Machine-learning estimates, not calculations

β-Ga2O3, silicon at an oxygen site beside a lithium atom occupying a gallium site; surrogate HSE06 (remark: shallow levels aren't counted); transition level for +4/+2 relative to the VBM: 2.52 eV
monoclinic HfO2, P_O-Ta_Hf pair; ML-HSE06 (remark: shallow levels aren't counted); -1/-2 level, VBM-referenced: 5.29 eV
4H-SiC, Ga replacing a Si atom next to Pt on the C site; estimated HSE06 (remark: shallow levels aren't counted); +3/+1 ionization level above the VBM: 0.52 eV
wurtzite GaN, W on the Ga sublattice paired with one Y atom in place of a host Ga atom at nearest-neighbour distance; ML-estimated HSE06 (remark: shallow levels aren't counted); location of ε(+3/+2) above the valence band edge: 1.22 eV
α-quartz SiO2, substitutional Ga on the Si site next to Re at a site normally held by Si; ML-estimated HSE06 (remark: shallow levels aren't counted); E(-1/-2) − E_VBM: 7.21 eV